PdTl (space group P6/mmm), (10-13) surface by ML-r2SCAN+rVV10 -> work function Φ 4.13 eV
CaGaSi$_2$(10-13) (space group P-3m1, trigonal) by ML-r2SCAN+rVV10 -> work function Φ 3.89 eV
TaCoIrZn(110) (space group I-4m2, tetragonal) by ML-r²SCAN -> work function Φ 4.49 eV
Pb2NbSe2 (space group R3m), (0001) surface by ML-r2SCAN+rVV10 -> work function Φ 3.51 eV
Hf4Ir2In5 (space group Pbam), (010) surface by ML-r²SCAN -> work function Φ 4.19 eV
Nd$_3$TiSb$_5$(21-31) (space group P6$_3$/mcm, hexagonal) by ML-DFT-LDA -> work function Φ 4.03 eV
V$_2$WSi$_2$(100) (space group P4/mbm, tetragonal) by ML-r²SCAN -> work function Φ 4.21 eV
BaSr$_5$Ca$_2$(101) (space group Pbam, orthorhombic) by ML-r²SCAN -> work function Φ 2.62 eV